crystal	space group	functional	remark	highest zone-center phonon frequency [cm⁻¹]
LiRbC2	P4/nmm, #129	ML-r2SCAN meta-GGA	without LO-TO splitting	1930